Rough figures, taken from calculations and perturbed at random

{"formula": "bixbyite yttrium sesquioxide", "sg": "Ia-3", "case": "Ga hopping between interstitial positions, q = +3", "xc": "approximate HSE06", "three-dimensional migration energy [eV]": 1.72}